Machine-learning estimates, not calculations

compound & method & remark & interface separation energy [J/m2] \\
\hline
MnIr(112)/Fe$_{4}$N(111) junction & ML-r2SCAN+rVV10 & - & 4.4 \\
Au$_{2}$O$_{3}$(010)/TiO$_{2}$(101) (I4$_{1}$/amd) junction & ML-r2SCAN+rVV10 & - & 2.3 \\
P63/mmc NiAs(10-11) on P21/c Ca3WO6(001) & ML-r2SCAN+rVV10 & this method failed a lab check: work of separation & 1.3 \\
I-43m Pd16S7(110) on Fm-3m Pb(100) & ML-r2SCAN+rVV10 & - & 2 \\